Neural-network predictions for known or invented materials (not simulated directly)

Formula, Space group, Theory, Remark, Highest-frequency Γ mode without LO–TO splitting [cm⁻¹]
ordered Zr0.25Ti1.75Si, "C2/c, #15", ML-r2SCAN, without LO-TO splitting, 429
PdSn2F12, "P-3m1, #164", ML-r²SCAN+rVV10, without LO-TO splitting, 694
Mo2TeSe6, "Cmce, #64", ML-r²SCANh, without LO-TO splitting, 332
MnAgSbS4, "Imma, #74", ML-r2SCAN, without LO-TO splitting, 330
U3Mn5Os2O20, Pbcn, ML-r2SCAN, without LO-TO splitting, 793
MnBa12P5O4, "P2, #3", ML-r²SCAN+U, without LO-TO splitting, 368
O3Pt4Bi4, "I-42m, #121", ML-r2SCAN, without LO-TO splitting, 466
LaInN2, "I-42d, #122", ML-r2SCAN, without LO-TO splitting, 569
SnMoBr6, P312, ML-r²SCAN+U, without LO-TO splitting, 230
MgTiVF6, P-31c, ML-r²SCAN+U, without LO-TO splitting, 533
Ni3Lu2Ca9O15, "C2/c, #15", ML-r2SCAN, without LO-TO splitting, 574
AlInLi2Se3S, "P1, #1", ML-r2SCAN, without LO-TO splitting, 438
Sn3CuCs17P10, "Cmcm, #63", ML-r²SCAN+rVV10, without LO-TO splitting, 353
five-layer Aurivillius Ti5Bi4Sr2O18, "Aea2, #41", ML-r²SCAN+rVV10, without LO-TO splitting, 863
In11KO17, "P6_3/mmc, #194", ML-r2SCAN, without LO-TO splitting, 697
Cu4V3, "Cmmm, #65", ML-r2SCAN, without LO-TO splitting, 304